ML-HSE06 hybrid DFT predicts that a (100)-oriented cubic Be3Hf3O12Sc2 surface (Ia-3d) (from the bulk band edges) has an IP of 7.35 eV.